Surrogate-model predictions

| formula | symmetry | case | method | result |
|---|---|---|---|---|
| MgO | Fm-3m | C on O's site next to Ni on Mg's site | ML-predicted HSE06 | E_bind ((C_{O}–Ni_{Mg})^{-2} formed from C_{O}^{-2} + Ni_{Mg}^{0}, energy cost of separating the pair) 1.27 eV |
| GaAs | F-43m | Re migration by the vacancy mechanism, zinc-blende, on Ga's site, paired with a vacancy of Ga, charge +1 | ML-estimated r2SCAN | migration barrier 2.31 eV |
| LaAlO3 | R-3c | Ta migration by the interstitial mechanism, rhombohedral, charge +3 | estimated r2SCAN | migration barrier 1.85 eV |
| zircon-type ZrSiO4 | - | oxygen-vacancy-assisted migration of oxygen-site carbon, q = -2 | estimated r2SCAN | migration barrier 3.88 eV |